Machine-learning estimates, not calculations

## bixbyite In2O3, La on In's site next to interstitial Cr
ML-predicted HSE06 results
remark: shallow levels aren't counted
transition level above valence band (+1/0): 2.56 eV